Properties predicted by machine learning for known or invented materials (not calculations)

With ML-r2SCAN with spin–orbit coupling, we obtain for Cd₂GeAs₄ (#62) a r2SCAN gap with the coupling of 0.4 eV.
With ML-r2SCAN with spin–orbit coupling, we obtain for SrLa2O3S (I212121) a r2SCAN gap with the coupling of 3.5 eV.
With ML-r2SCAN with spin–orbit coupling, we obtain for TaLuMg₂O₆ (#146) a r2SCAN gap with the coupling of 4.7 eV.
Calculations on Y2Ca3Bi4 (P21/c) with ML-r2SCAN with spin–orbit coupling yield a r2SCAN gap with the coupling of 0.1 eV.
With ML-r2SCAN with spin–orbit coupling, we obtain for RbAsB₂O₆ (#31) a r2SCAN gap with the coupling of 4.6 eV.
With ML-r2SCAN with spin–orbit coupling, we obtain for AuTlO (#139) a r2SCAN gap with the coupling of 0.7 eV.
Calculations on RbCuPSeS2 (C2/m) with ML-r2SCAN with spin–orbit coupling yield a r2SCAN gap with the coupling of 1.5 eV.
Calculations on yttrium niobate (#48) with ML-r2SCAN with spin–orbit coupling yield a r2SCAN gap with the coupling of 3.9 eV.
With ML-r2SCAN with spin–orbit coupling, we obtain for Sr2Ti3Ge3O14 (Pmmm) a r2SCAN gap with the coupling of 3.0 eV.
Calculations on Ti₈Lu₆N₄O₁₉ (#13) with ML-r2SCAN with spin–orbit coupling yield a r2SCAN gap with the coupling of 2.1 eV.
Calculations on K3GdP2 (Ibam) with ML-r2SCAN with spin–orbit coupling yield a r2SCAN gap with the coupling of 1.4 eV.
With ML-r2SCAN with spin–orbit coupling, we obtain for PdFe₂S₄ (#2) a r2SCAN gap with the coupling of 0.3 eV.
Calculations on NaSc(CO3)2 (C2/c) with ML-r2SCAN with spin–orbit coupling yield a r2SCAN gap with the coupling of 4.4 eV.
With ML-r2SCAN with spin–orbit coupling, we obtain for Yb₄Ba₂Ge₃O₁₄ (#12) a r2SCAN gap with the coupling of 0.8 eV.
With ML-r2SCAN with spin–orbit coupling, we obtain for CuAl2SiBS7 (P31) a r2SCAN gap with the coupling of 2.4 eV.
Calculations on KNa3Ca4Br12 (P4/mbm) with ML-r2SCAN with spin–orbit coupling yield a r2SCAN gap with the coupling of 4.9 eV.
Calculations on SnSCl2 (P-1) with ML-r2SCAN with spin–orbit coupling yield a r2SCAN gap with the coupling of 2.5 eV.
With ML-r2SCAN with spin–orbit coupling, we obtain for Te₃H₂₆C₂₀O (#36) a r2SCAN gap with the coupling of 2.3 eV.
Calculations on potassium silicide (#142) with ML-r2SCAN with spin–orbit coupling yield a r2SCAN gap with the coupling of 1.6 eV.
Calculations on CaGe7N10 (Pc) with ML-r2SCAN with spin–orbit coupling yield a r2SCAN gap with the coupling of 2.8 eV.
Calculations on RbHCl₂ (#140) with ML-r2SCAN with spin–orbit coupling yield a r2SCAN gap with the coupling of 6.3 eV.
With ML-r2SCAN with spin–orbit coupling, we obtain for HfNaHI₈Cl₂ (#76) a r2SCAN gap with the coupling of 1.6 eV.
Calculations on Y₆Ra₇SF₃₀ (#148) with ML-r2SCAN with spin–orbit coupling yield a r2SCAN gap with the coupling of 5.4 eV.
With ML-r2SCAN with spin–orbit coupling, we obtain for CsCoPdO4 (Imma) a r2SCAN gap with the coupling of 1.3 eV.